Surrogate-model predictions.

Formula & Symmetry & Case & Method & Remark & Result \\
\hline
CaZnS$_2$ & Cmc2$_1$ & temperature: 300 & ML-r²SCAN & - & Tr(κ$_L$)/3 of the isotopically pure material at room temperature (BTE, r2SCAN functional) 2.76 W m⁻¹ K⁻¹ \\
amorphous 66.7Ta$_2$O$_5$–20HfO$_2$–13.3BaO (mol%) & - & - & ML-r²SCAN with HSE06's shift & a learned potential made the glass; this method failed a lab check & predicted E$_g$ (Tauc) 4.73 eV \\